Please note that all values here are machine-learned estimates of the indicated method's results, not actual calculations or measurements. Some random noise has been added.

In surrogate HSE06, the trap binding energy (last interstitial only, all species neutral, positive if trapped) associated with the Au_i defect attached to a cluster of two Be substituted next to a vacancy in germanium is 4.5 eV.
For the interstitial binding energy (relative to the existing neutral cluster and a distant neutral interstitial, positive if bound) of the W interstitial trapped by a single Mg2V defect in Si (Fd-3m), surrogate HSE06 yields 2.77 eV.
Checked the surrogate HSE06 binding energy (cost of moving the two defects far apart, all species neutral) for the nearest-neighbour configuration of an interstitial Nb atom and interstitial C in silicon and got about 1.1 eV.
The defect-pair binding energy obtained with surrogate HSE06 for a single Ge vacancy as a nearest neighbour of a substitutional vanadium atom in Ge (Fd-3m) (remark: all defects neutral) is 2.04 eV.
The value we adopt for the surrogate HSE06 incremental binding energy (separate cluster and interstitial minus the combined complex, all neutral) of one Zr atom in an interstitial position bound to a vacancy with three In on neighbouring lattice sites in germanium is about 1.4 eV.
The value we adopt for the surrogate HSE06 interstitial-to-cluster binding energy of an interstitial Fe atom bound to a complex of one vacancy and two Si on adjoining lattice sites in Ge (remark: all defects neutral) is 4.1 eV.
[surrogate HSE06] The binding energy for the 1NN complex of substitutional Mg on the Ge site with the B-on-Ge substitution in germanium (remark: all defects neutral) is 0.77 eV.
For one W atom in place of a host Si atom next to the Mg-on-Si substitution in silicon, we find the surrogate HSE06 neutral-state binding energy to be 1.30 eV.
In surrogate HSE06, the pair stabilization energy (energy saved by combining two neutral defects into a neutral complex) associated with Ge containing Ca on a host lattice site and an extra S atom between lattice sites as nearest neighbours is 2.1 eV.
The predicted neutral-pair binding energy for Ca at a site normally held by Ge with the W_i defect as its nearest neighbour in Ge, using surrogate HSE06, is 2.3 eV.
The entry for interstitial Cl next to an extra Cl atom between lattice sites in silicon records the surrogate HSE06 binding energy (drop in energy from two distant neutral defects to one neutral pair) as 0.1 eV.
What does surrogate HSE06 give for the pair binding energy (neutral charge states, negative if unbound) of substitutional Cd on the Ge site directly beside a substitutional Sr atom in germanium? about 1.5 eV.
For a pair of adjacent defects in SiGe comprising the F_i defect and substitutional Y on the Ge site (remark: all defects neutral), the pair binding energy at the surrogate HSE06 level of theory is about 2.33 eV.
In this work, the neutral-state binding energy for the nearest-neighbour configuration of the Si vacancy and Ru on the Ge sublattice in SiGe, ordered as zinc blende (the real alloy is random) at the surrogate HSE06 level is about 1.66 eV.
With exchange and correlation described by surrogate HSE06, the complex binding energy (sum of the two neutral formation energies minus that of the neutral pair) for a complex of a substitutional C atom and Ba substituting for Ge at nearest-neighbour separation in germanium is 1.0 eV.
Note on W occupying one Si site paired with a single H interstitial at nearest-neighbour distance in silicon: binding energy (cost of moving the two defects far apart, all species neutral) with surrogate HSE06 is 2.34 eV.
Note on a single Ag interstitial bound to a vacancy decorated with three B on adjacent substitutional sites in Si: trapping energy (energy released when the neutral cluster binds one more neutral interstitial) with surrogate HSE06 is about 3.7 eV.
